Estimates for ideal, clean interfaces

* MgB2(10-11) on top of cubic NbN(100): ML-predicted r²SCAN+rVV10 ideal work of separation (W_sep) 2.04 J m-2
* P63/mmc Nd(0001) on P213 PdGa(100): ML-predicted r²SCAN+rVV10 ideal work of separation (W_sep) 2.67 J m-2